- Ag2HgSnTe2S2 (space group P1), (101) surface: ML-r2SCAN+rVV10 surface formation energy 0.37 J/m2
- a-Si–Al–Sr–B–O (22.2 at.% Si, 6.2 at.% Al, 4 at.% Sr, 4 at.% B and 63.6 at.% O): ML-DFT (r2SCAN) (remark: a learned potential made the glass) DC dielectric constant 5.36
- CaMg3Cd4Se4S4 (space group R3m), at 300 K: ML-r2SCAN+rVV10 isotopically pure lattice thermal conductivity 4.8 W/(m K)
- Cmce Bi2TeO6 (010)/F-43m ZnSe (110) interface: ML-r2SCAN+rVV10 (remark: this method failed a lab check) interfacial work of separation 0.97 J/m2